Estimates, from a fitted model

# ML-estimated formation enthalpy [eV per atom]; ML-estimated Debye temperature [K]; ML-estimated volume per atom [Å³]
RbAgSe (Pnma) = -0.80 170 28.9
YCd4Fe3O10 = -1.8 402 12.22
RuCu = 0.17 392 12.82
CuI2H2O7 = -0.63 267 12.75
Fe2Cd3Cs3Cl15 = -1.5 165 28.8
Cu8SnTe6 = -0.17 203 22.3
Li2CS3 = -0.74 267 19.72
BeTaBr2Cl5 = -1.4 140 27.5
iron(III) sulfide (Fe2S3) = -0.54 376 15.86
SrCdAsF = -2.0 280 21.2
Ba3Zn2 = -0.17 136 40.8
LaDySe3 = -2.2 231 26.5
V5O6 = -2.4 597 9.67
Mn5Rh3 = -0.32 373 14.06
Bi0.89Sb0.11 = 0.00 122 34.8
CuH6WO7 (Cc) = -1.3 359 9.33
OsMg3 = -0.02 325 18.48
NiYb (No. 62) = -0.33 195 19.37
P4Se9 = -0.09 159 26.9
MnCl4 = -1.0 188 24.6
cobalt(III) oxide (Co2O3) (No. 206) = -1.3 620 9.03
YN3 = -0.56 418 13.20
Ti5Al3Ni6Ge2Pt2 = -0.70 361 13.74
Tm0.93Dy0.07Al2 = -0.52 385 19.95